Estimates for ideal, clean interfaces

Within ML-predicted r2SCAN+rVV10, Fm-3m Pd(111) on Pnma ZrGe(110) is found to have a separation work of 3.6 J/m².
Within ML-predicted r2SCAN+rVV10, tetragonal MoSi2 (101) deposited on cubic NdSe (100) is found to have a separation work of 2 J/m².
P63/mmc Tm(0001) on Pnma PtGe(011) was studied in ML-predicted r2SCAN+rVV10, where its separation work equals 3.7 J/m².
Within ML-predicted r2SCAN+rVV10, R-3m RbTmS2(0001) on Immm Sr2PdO3(001) is found to have a separation work of 0.3 J/m².
Within ML-predicted r2SCAN+rVV10, I4/mmm WSi2(110) on Fd-3m HfW2(111) is found to have a separation work of 5.2 J/m².
Within ML-predicted r2SCAN+rVV10, trigonal TiTe2 (0001) deposited on cubic Ni (100) is found to have a separation work of 1.7 J/m².
Within ML-predicted r2SCAN+rVV10, P-3m1 CaZn2As2(0001) on P42/nmc ZrO2(001) is found to have a separation work of 0.8 J/m².
Within ML-predicted r2SCAN+rVV10, cubic ZrRu (110) deposited on trigonal Ho2O2Se (0001) (remark: this method failed a lab check: work of separation) is found to have a separation work of 2 J/m².
cubic ZrW2 (110) deposited on cubic CoGa (110) was studied in ML-predicted r2SCAN+rVV10, where its separation work equals 4.1 J/m².
I41md NbP(001) on P-3m1 TiTe2(0001) was studied in ML-predicted r2SCAN+rVV10, where its separation work equals 2.1 J/m².
Within ML-predicted r2SCAN+rVV10, cubic YPo (100) deposited on rhombohedral PdCoO2 (01-12) is found to have a separation work of 2.3 J/m².
Cmcm BaPd(010) on Pm-3m HfRu(110) was studied in ML-predicted r2SCAN+rVV10, where its separation work equals 1.9 J/m².
rhombohedral Bi3Se4 (0001) deposited on rhombohedral RbNdS2 (0001) was studied in ML-predicted r2SCAN+rVV10 (remark: this method failed a lab check: work of separation), where its separation work equals 0.2 J/m².
I4/mmm Mn3Ga(001) on Im-3m Na(100) was studied in ML-predicted r2SCAN+rVV10, where its separation work equals 1.1 J/m².
orthorhombic Co2Si (001) deposited on cubic V (110) was studied in ML-predicted r2SCAN+rVV10, where its separation work equals 5.4 J/m².
Within ML-predicted r2SCAN+rVV10, trigonal SiTe2 (10-10) deposited on cubic SrTiO3 (100) (remark: this method failed a lab check: work of separation) is found to have a separation work of 0.4 J/m².